Surrogate-model predictions

When ZrOS(110) with a SrTiO3(110) overlayer is calculated with ML-estimated r²SCAN+rVV10, the ideal work of separation is 1.7 J/m².
When Mo(100) with a bcc W(111) overlayer is calculated with ML-estimated r²SCAN+rVV10, the ideal work of separation is 5.7 J/m².
We ran ML-estimated r²SCAN+rVV10 on ScAl3N4(010) [wurtzite (11-20)] with a TaS2(0001) overlayer (remark: this method failed a lab check: work of separation) and found that its ideal work of separation is 0.7 J/m².
We ran ML-estimated r²SCAN+rVV10 on Ag(001) on WB(112) (remark: this method has passed no lab check, and failed one on pairs that react) and found that its ideal work of separation is 2.3 J/m².
We ran ML-estimated r²SCAN+rVV10 on ZrB12(100) with a TmTl(100) overlayer and found that its ideal work of separation is 3.8 J/m².
We ran ML-estimated r²SCAN+rVV10 on R-3m Bi4Se3(0001) on Fdd2 Sr3As4(010) (remark: this method failed a lab check: work of separation) and found that its ideal work of separation is 0.6 J/m².
When Ca2PI(0001) with a TaSi2(0001) overlayer is calculated with ML-estimated r²SCAN+rVV10 (remark: this method failed a lab check: work of separation), the ideal work of separation is 0.4 J/m².
When Ca(111) on C-terminated W2C(110) is calculated with ML-estimated r²SCAN+rVV10 (remark: this method has passed no lab check, and failed one on pairs that react), the ideal work of separation is 2.7 J/m².